Estimated by a model fitted to DFT

ML-r²SCAN+rVV10 predicts that the Rh (111) (Fm-3m)/SrWO4 (001) (I41/a) interface (remark: this method failed a lab check: work of separation) has a work of separation per unit area of 0.9 J m-2.

ML-r²SCAN+rVV10 gives the Cu (110) (Fm-3m)/Y6WO12 (10-11) (R-3) interface (remark: this method failed a lab check: work of separation) a work of separation per unit area of 1.3 J m-2.

ML-r²SCAN+rVV10 predicts that the MoP (10-11) (P-6m2)/BN (110) (F-43m) interface (remark: this method failed a lab check: work of separation) has a work of separation per unit area of 1.7 J m-2.

ML-r²SCAN+rVV10 gives TiN(001) on VSi-ended V3Si(001) (A15 structure) (remark: this method has passed no lab check, and failed one on pairs that react) an interface separation energy of 2.6 J m-2.

ML-r²SCAN+rVV10 gives the KNdTe2 (0001) (R-3m)/ZnS (0001)A (P63mc) interface a work of separation per unit area of 0.4 J m-2.

ML-r²SCAN+rVV10 predicts that the SrTl (110) (Pm-3m)/Zr5Al3C (10-10) (P63/mcm) interface has a work of separation per unit area of 1.9 J m-2.

ML-r²SCAN+rVV10 predicts that the Ta4AlC3 (0001) (P63/mmc)/TiSi2 (010) (Cmcm) interface has a work of separation per unit area of 4.4 J m-2.

ML-r²SCAN+rVV10 gives the Y2C (0001) (R-3m)/Al (100) (Fm-3m) interface a work of separation per unit area of 2.5 J m-2.

ML-r²SCAN+rVV10 predicts that Ccce AuSn4(001) on Pmmn Cu3Al(100) has a work of separation per unit area of 1.7 J m-2.

ML-r²SCAN+rVV10 predicts that the Ir2Si (010) (Pnma)/Sr3SnO (100) (Pm-3m) interface has a work of separation per unit area of 2.2 J m-2.

ML-r²SCAN+rVV10 predicts that the MoO2 (010) (P21/c)/LaMg (111) (Pm-3m) interface has a work of separation per unit area of 3.4 J m-2.

ML-r²SCAN+rVV10 gives the VB (010) (Cmcm)/Mo5Si3 (100) (I4/mcm) interface a work of separation per unit area of 4.8 J m-2.

ML-r²SCAN+rVV10 predicts that the Sr2Nb5O9 (001) (P4/mmm)/NbRu (101) (P4/mmm) interface has a work of separation per unit area of 2.2 J m-2.

ML-r²SCAN+rVV10 predicts that the WSi2 (001) (I4/mmm)/Ti2GaC (0001) (P63/mmc) interface has a work of separation per unit area of 4.8 J m-2.

ML-r²SCAN+rVV10 gives the Ti4O5 (100) (I4/m)/W (100) (Im-3m) interface a work of separation per unit area of 3.9 J m-2.

ML-r²SCAN+rVV10 predicts that Fm-3m Co(111) on P63/mmc GaS(0001) (remark: this method failed a lab check: work of separation) has a work of separation per unit area of 0.7 J m-2.